Machine-learning estimates, not calculations

Within estimated HSE06, Ga on Al's site next to Sc on Al's site in α-Al2O3 (space group R-3c) is found to have an E_bind for Fermi energy at mid-gap (positive if bound) of 0.04 eV.